Neural-network predictions (not simulated directly).

## Ca3Pt8As in R3m
ML-r2SCAN meta-GGA results
G: 58 GPa

## tetragonal YPd8Sn4 in I4/mmm
ML-r2SCAN meta-GGA results
G: 30.9 GPa

## Fe2MoWN4 in P21
ML-r2SCAN meta-GGA results
G: 116 GPa

## cubic Cd12Zn3SnS16 in I-43m
ML-r2SCAN meta-GGA results
G: 16.9 GPa

## tetragonal Sc2GeSiO2 in P-4m2
ML-r2SCAN meta-GGA results
G: 58 GPa

## monoclinic Am2Si2O7 in C2/m
ML-r2SCAN meta-GGA results
G: 49 GPa

## Mo3O7 in I4/mmm
ML-r2SCAN meta-GGA results
G: 78 GPa

## cubic CsRbBi2O4 in P4332
ML-r²SCAN+rVV10 results
G: 12.3 GPa